Formula, Symmetry, Case, Functional, Defect formation enthalpy ΔHf [eV]
trigonal GeV2S4, "P-3, No. 147", "point defect v_{S}^{0}, S-rich", ML-r2SCAN+rVV10, 2.6
monoclinic BeCu2SiSe4, "Pc, No. 7", "point defect V_{Se}^{0}, Se-rich", ML-r2SCAN+rVV10, 2.8
hexagonal Al9Ir2Sr, "P6/mmm, No. 191", "point defect V_{Ir}^{0}, Ir-rich", ML-r²SCAN, 4.1
rhombohedral Ti2NbN2, "R-3m, No. 166", "point defect V_{N}^{0}, N-rich", ML-r²SCAN, 3.3
monoclinic Hf4CaSr3O12, "Pm, No. 6", "point defect V_{O}^{0}, O-rich", ML-r²SCAN, 7.2
Ti2MoGe2, P4/mbm, "neutral Mo vacancy, Mo-rich", ML-r²SCAN, 1.5
monoclinic TiRaN2, "P21/c, No. 14", "point defect V_{Ti}^{0}, Ti-rich", ML-r²SCAN, 8.0
cubic As4Pt4In3Te, "P-43m, No. 215", "point defect V_{In}^{0}, In-rich", ML-r²SCAN, 2.0
tetragonal FeTa3Hf4Si3B2, "I4mm, No. 107", "point defect V_{Ta}^{0}, Ta-rich", ML-r²SCAN, 3.5
trigonal Ca3Si6O9N4, "P3, No. 143", "point defect V_{Si}^{0}, Si-rich", ML-r²SCAN, 10.5
CsRbSc2O4, P4mm, "neutral Sc vacancy, Sc-rich", ML-r²SCAN, 12.6
WMoS8, Pc, "neutral S vacancy, S-rich", ML-r2SCAN+rVV10, 1.0
TlAlGeS3, P21/m, "neutral S vacancy, S-rich", ML-r²SCAN, 2.6
triclinic C14H28Fe3N6O20P4, "P-1, No. 2", "point defect V_{N}^{0}, N-rich", ML-r2SCAN+rVV10, 1.6
cubic TcZnNi2O6, "Fm-3m, No. 225", "point defect V_{O}^{0}, O-rich", ML-r²SCAN, 2.8
monoclinic CoO2H2, "C2/m, No. 12", "point defect V_{O}^{0}, O-rich", ML-r2SCAN+U, 3.5